In0.125Ga0.875As0.6875P0.3125/AlSb0.0625As0.9375 on a (001) AlAs substrate was studied in ML-HSE06 + spin-orbit coupling (remark: this method failed a lab check), where its valence-band edge of In0.125Ga0.875As0.6875P0.3125 above that of AlAs0.9375Sb0.0625 equals 0.3 eV.

Within ML-HSE06 + spin-orbit coupling, InAs0.625P0.375/In0.4375Ga0.5625Sb on InAs(110) (remark: this method failed a lab check) is found to have a valence-band edge of InAs0.625P0.375 above that of In0.4375Ga0.5625Sb of -0.9 eV.